Predictions of a model fitted to DFT

We ran ML-r²SCAN+rVV10 on Ca2Sn2SeS3 (space group I4/mmm) and found that its rigidity modulus is 36 GPa.
We ran ML-r2SCAN on YNi2As2 (space group P4/nmm) and found that its rigidity modulus is 46 GPa.
When Bi2GaZrVO9 (space group Cm) is calculated with ML-r²SCAN+rVV10, the rigidity modulus is 45 GPa.
When Mn9Al3Co4Cu2Au2 (space group R3) is calculated with ML-r2SCAN, the rigidity modulus is 66 GPa.